Estimates for ideal, clean interfaces

La(111) on Ta2Si(101) (CuAl2 structure) was studied in ML-estimated r2SCAN+rVV10 (remark: this method has passed no lab check, and failed one on pairs that react), where its work of separation W_sep equals 2.94 J m⁻².